Estimated by a model fitted to DFT

According to ML-HSE, Be on In's site next to C on P's site in zinc-blende InP in F-43m (remark: shallow levels aren't counted) has a transition level above valence band (+1/-1) of 0.26 eV. At the ML-estimated HSE level, the Zr_Si-Be_i complex in hafnon (HfSiO4) (remark: shallow levels aren't counted) shows a transition level above valence band (-1/-2) of 6.46 eV. At the ML-HSE level, the As_O-N_O complex in theta-Al2O3 (remark: shallow levels aren't counted) shows a transition level above valence band (+2/+1) of 2.02 eV. At the estimated HSE level, the Mg_Ge-Si_O complex in rutile GeO2 (remark: shallow levels aren't counted) shows a transition level above valence band (-1/-2) of 3.25 eV. At the ML-HSE level, yttrium substituting for indium paired with interstitial vanadium in CuAu-I ordered InGaAs2 (an ordered alloy) (remark: shallow levels aren't counted) shows a transition level above valence band (+3/+2) of 0 eV. At the ML-HSE level, Te on Ge's site next to interstitial Li in diamond-cubic Ge in Fd-3m (remark: shallow levels aren't counted) shows a transition level above valence band (+3/+1) of 0.44 eV. According to surrogate HSE, the Ag_Si-As_O complex in quartz (SiO2) in No. 154 (remark: shallow levels aren't counted) has a transition level above valence band (-2/-3) of 5.82 eV. At the surrogate HSE level, the O_N-Na_i complex in alpha-GaN (remark: shallow levels aren't counted) shows a transition level above valence band (+2/0) of 3.04 eV. At the ML-HSE level, the As_Al-C_N complex in wurtzite AlN in No. 186 (remark: shallow levels aren't counted) shows a transition level above valence band (+1/0) of 3.93 eV. At the surrogate HSE level, the La_W-Be_i complex in 2H-WSe2 (remark: shallow levels aren't counted) shows a transition level above valence band (0/-1) of 1.11 eV. At the estimated HSE level, Br on Te's site next to interstitial H in zinc-blende CdTe in F-43m (remark: shallow levels aren't counted) shows a transition level above valence band (+2/0) of 0.88 eV. At the ML-HSE level, the Cd_Ga-Sn_Ga complex in monoclinic Ga2O3 (remark: shallow levels aren't counted) shows a transition level above valence band (+1/0) of 0.57 eV. According to ML-HSE, Ti on C's site next to interstitial H in C in Fd-3m (remark: shallow levels aren't counted) has a transition level above valence band (0/-1) of 3.57 eV. According to ML-predicted HSE, the P_Hf-Sr_Hf complex in baddeleyite-type HfO2 (remark: shallow levels aren't counted) has a transition level above valence band (+1/-1) of 1.26 eV. According to ML-estimated HSE, the Na_Si-Si_N complex in beta-Si3N4 (remark: shallow levels aren't counted) has a transition level above valence band (+3/+2) of 0.98 eV. According to ML-HSE, C on B's site next to interstitial Co in h-BN in P63/mmc (remark: shallow levels aren't counted) has a transition level above valence band (+2/+1) of 1.84 eV. At the ML-HSE level, the Mo_Be-O_Be complex in wurtzite BeO in No. 186 (remark: shallow levels aren't counted) shows a transition level above valence band (-1/-2) of 6.34 eV. According to ML-predicted HSE, the N_O-P_O complex in MgO in No. 225 (remark: shallow levels aren't counted) has a transition level above valence band (+4/+2) of 1.13 eV. At the estimated HSE level, Ti on Hf's site next to W on Hf's site in HfZrO4 in Pc (an ordered alloy) (remark: shallow levels aren't counted) shows a transition level above valence band (+3/+2) of 0.3 eV. At the surrogate HSE level, the Na_La-V_O complex in A-type La2O3 (remark: shallow levels aren't counted) shows a transition level above valence band (-1/-2) of 4.63 eV. According to estimated HSE, the Ni_Sn-Si_Sn complex in rutile SnO2 in No. 136 (remark: shallow levels aren't counted) has a transition level above valence band (+1/0) of 0.72 eV. According to estimated HSE, the Mg_Ga-N_i complex in InGaZnO4 in No. 10 (an ordered alloy) (remark: shallow levels aren't counted) has a transition level above valence band (-1/-2) of 2.84 eV. According to ML-HSE, the Be_Sr-Ga_O complex in antiferrodistortive SrTiO3 (remark: shallow levels aren't counted) has a transition level above valence band (+5/+3) of 1.73 eV. At the ML-predicted HSE level, the Ti_Si-Ni_i complex in 4H-SiC (remark: shallow levels aren't counted) shows a transition level above valence band (+1/0) of 1.02 eV.